Estimated by a model fitted to DFT

Formula	Symmetry	System	Method	Remark	Result
theta-Al2O3	-	defect pair of B incorporated on the Al sublattice and In incorporated on the Al sublattice	ML-estimated hybrid DFT (HSE06)	shallow levels aren't counted	(0/2-) level relative to the valence band maximum 6.52 eV
4H-SiC	-	defect pair of Sc incorporated on the Si sublattice and Sn incorporated on the C sublattice	surrogate hybrid DFT (HSE06)	shallow levels aren't counted	(2+/+) level relative to the valence band maximum 0.26 eV
cubic BAs	F-43m	Ga on B's site next to Mg on B's site	estimated hybrid DFT (HSE06)	shallow levels aren't counted	(0/-) level relative to the valence band maximum 0.13 eV
monoclinic HfO2	P2_1/c, #14	defect pair of Re incorporated on the Hf sublattice and the H interstitial	ML-estimated hybrid DFT (HSE06)	shallow levels aren't counted	(+/0) level relative to the valence band maximum 3.69 eV
beta-Si3N4	-	defect pair of Be incorporated on the Si sublattice and Hf incorporated on the Si sublattice	surrogate hybrid DFT (HSE06)	shallow levels aren't counted	(0/-) level relative to the valence band maximum 0.86 eV
zinc-blende GaAs	F-43m	Li on Ga's site next to Si on As's site	ML-estimated hybrid DFT (HSE06)	shallow levels aren't counted	(2-/3-) level relative to the valence band maximum 1.24 eV
C	Fd-3m, #227	defect pair of a monovacancy and the Cr interstitial	ML-estimated hybrid DFT (HSE06)	shallow levels aren't counted	(+/0) level relative to the valence band maximum 1.67 eV
c-Si	-	defect pair of the Fe interstitial and interstitial Si	ML-hybrid DFT (HSE06)	shallow levels aren't counted	(+/0) level relative to the valence band maximum 0.44 eV
rutile SnO2	P4_2/mnm, #136	defect pair of Sb incorporated on the Sn sublattice and Si incorporated on the O sublattice	ML-predicted hybrid DFT (HSE06)	shallow levels aren't counted	(+/0) level relative to the valence band maximum 1.96 eV
wurtzite GaN	-	defect pair of Y incorporated on the Ga sublattice and the Fe interstitial	ML-hybrid DFT (HSE06)	shallow levels aren't counted	(3+/2+) level relative to the valence band maximum 0.16 eV
rutile GeO2	-	defect pair of Al incorporated on the Ge sublattice and Ni incorporated on the Ge sublattice	ML-predicted hybrid DFT (HSE06)	shallow levels aren't counted	(-/2-) level relative to the valence band maximum 1.66 eV
InGaZnO4	P2/m, #10	defect pair of Br incorporated on the O sublattice and Ca incorporated on the Ga sublattice, an ordered alloy	ML-hybrid DFT (HSE06)	shallow levels aren't counted	(+/0) level relative to the valence band maximum 0.66 eV